Calculated results with some random noise added

1. monoclinic ZrO2, diffusing Si interstitials in the +4 charge state: approximate r2SCAN migration barrier (within the (1 0 0) plane) 2.35 eV
2. Y3Al5O12, +4 state of Ru in interstitial configuration, garnet, unpaired electrons: 2: approximate r2SCAN (remark: In r2SCAN a form with the displaced host atom further from the guest, or the host further rearranged, lies up to 0.2 eV below the lowest compact form) migration barrier (in all three dimensions) 1.73 eV
3. YOF, interstitial S atom in charge state -2, rhombohedral: approximate r2SCAN (remark: In r2SCAN a form with the displaced host atom further from the guest, or the host further rearranged, lies up to 0.2 eV below the lowest compact form) migration barrier (within the (0 0 1) plane) 0.68 eV
4. TiSi2 in Fddd, Ru hopping via vacancies, C54, on Ti's site, paired with a vacancy of Ti: approximate r2SCAN rate-limiting migration barrier (along [0 1 1]) 4.11 eV
5. TiO2 in P42/mnm, W_Ti + V_Ti complex with charge -2, rutile: approximate HSE06 energy barrier for diffusion (excluding formation) (along [0 0 1]) 2.47 eV
6. Al2O3, diffusing Ru interstitials with charge +1, θ-phase, unpaired electrons: 1: approximate r2SCAN long-range migration barrier (along [0 1 0]) 0.73 eV
7. HfSiO4, Cl(i) carrying total charge -1, zircon-type: approximate r2SCAN (remark: In r2SCAN a form with the displaced host atom further from the guest, or the host further rearranged, lies up to 0.6 eV below the lowest compact form) migration barrier (along [0 0 1]) 0.16 eV
8. WSe2 in P63/mmc, Fe atom at an interstitial site in charge state 0, bulk 2H, unpaired electrons: 2: approximate HSE06 migration barrier (within the (0 0 1) plane) 0.05 eV
9. hexagonal La2O3, S interstitial [-2]: approximate r2SCAN (remark: In r2SCAN a form with the displaced host atom further from the guest, or the host further rearranged, lies up to 1.2 eV below the lowest compact form; The lowest form's or the saddle's largest moves, in the smaller cell and then in HSE06, add up to over 0.8 Å, so HSE06's value is less sure) migration barrier (within the (0 0 1) plane) 1.23 eV
10. BN in P63/mmc, interstitially diffusing H [-1], hexagonal: approximate r2SCAN migration barrier (within the (0 0 1) plane) 0.15 eV
11. bulk 2H-WS2, Al in interstitial configuration [+1]: approximate r2SCAN (remark: r2SCAN's barrier changed by -0.12 eV from the smaller supercell to the larger, so it may not be converged in the cell's size) migration barrier (within the (0 0 1) plane) 1.08 eV
12. LiTaO3, interstitial Br in the -1 charge state, rhombohedral: approximate r2SCAN (remark: In r2SCAN another form that isn't compact lies up to 0.5 eV below the one that the barrier counts from; The lowest form's or the saddle's largest moves, in the smaller cell and then in HSE06, add up to over 0.8 Å, so HSE06's value is less sure) long-range migration barrier (in all three dimensions) 1.72 eV
13. SiC in F-43m, interstitial Sn atom, q = +4, 3C: approximate r2SCAN migration enthalpy (in all three dimensions) 5.06 eV
14. Ni in Fm-3m, Ni-site Ga with an adjacent Ni vacancy, fcc: approximate r2SCAN migration energy (in all three dimensions) 1.57 eV
15. AlN, Y_Al with a neighbouring V_Al carrying total charge -3, wurtzite: approximate r2SCAN migration barrier (within the (0 0 1) plane) 2.74 eV
16. GaP, mobile interstitial Au in charge state -1, zinc-blende: approximate r2SCAN migration barrier (in all three dimensions) 0.73 eV
17. ZnTe in F-43m, -1 state of Ga_Zn bound to a nearest-neighbour Zn vacancy, zinc-blende: approximate r2SCAN diffusion barrier (in all three dimensions) 1.24 eV
18. GeO2 in P42/mnm, In migration by the interstitial mechanism, rutile, charge +3: approximate r2SCAN (remark: In r2SCAN a form with the displaced host atom further from the guest, or the host further rearranged, lies up to 0.5 eV below the lowest compact form) migration enthalpy (along [0 0 1]) 0.86 eV
19. Y2O3, +2 state of Pt atom at an interstitial site, bixbyite: approximate r2SCAN migration barrier (in all three dimensions) 1.3 eV
20. fcc Al, B atom at an interstitial site: approximate r2SCAN rate-limiting migration barrier (in all three dimensions) 1.52 eV
21. fluorite-type NiSi2, interstitial B: approximate r2SCAN hopping barrier for long-range diffusion (at least along [1 0 0]) 0.33 eV
22. TaN, Mo_Ta-V_Ta pair, WC-type: approximate r2SCAN diffusion barrier (within the (0 0 1) plane) 3.82 eV
23. InGaAs2 in P-4m2, migration of interstitial Br, ordered zinc-blende, charge -1: approximate HSE06 migration barrier (within the (0 0 1) plane) 0.88 eV
24. In2O3 in Ia-3, +4 state of Zr in interstitial configuration, bixbyite: approximate r2SCAN (remark: In r2SCAN a form with the displaced host atom further from the guest, or the host further rearranged, lies up to 0.8 eV below the lowest compact form; The lowest form's or the saddle's largest moves, in the smaller cell and then in HSE06, add up to over 0.8 Å, so HSE06's value is less sure) migration barrier (in all three dimensions) 2.18 eV
25. BeO in P63mc, F on the O site paired with a O vacancy, q = +1, wurtzite: approximate r2SCAN (remark: At the highest saddle the closed shell isn't the lowest electronic state) kinetic barrier to long-range diffusion (within the (0 0 1) plane) 4.98 eV
26. Sc2O3, Zr_Sc bound to a nearest-neighbour Sc vacancy with charge -2, bixbyite: approximate r2SCAN hopping barrier for long-range diffusion (in all three dimensions) 2.77 eV
27. HfZrO4, interstitial Zn atoms in charge state 0, ordered ferroelectric: approximate HSE06 migration barrier (along [1 0 0]) 1.58 eV
28. orthorhombic YF3, Be in interstitial configuration in charge state +2: approximate r2SCAN rate-limiting migration barrier (along [0 1 0]) 0.3 eV
29. rutile SnO2, Fe_int in the +2 charge state, unpaired electrons: 4: approximate HSE06 (remark: In r2SCAN, at the highest saddle, a mostly filled level lies 0.29 eV above the host's conduction edge, so with that method's gap the defect may not hold this charge there) rate-limiting migration barrier (along [0 0 1]) 0.39 eV
30. ZnSe, 0 state of Ni in interstitial configuration, zinc-blende: approximate HSE06 long-range migration barrier (in all three dimensions) 0.72 eV
31. Ta, Si(Ta) diffusing via V(Ta), bcc: approximate r2SCAN migration barrier (in all three dimensions) 0.96 eV
32. CaF2 in Fm-3m, interstitially diffusing Zr with charge +4, fluorite-type: approximate r2SCAN (remark: 2 of the search's elastic bands or relaxations gave no result, which could hide a lower path; In r2SCAN a form with the displaced host atom further from the guest, or the host further rearranged, lies up to 0.8 eV below the lowest compact form; The r2SCAN search in 324 sites also met a path whose top is at only about 2.4 eV; The lowest form's or the saddle's largest moves, in the smaller cell and then in HSE06, add up to over 0.8 Å, so HSE06's value is less sure) kinetic barrier to long-range diffusion (in all three dimensions) 3.12 eV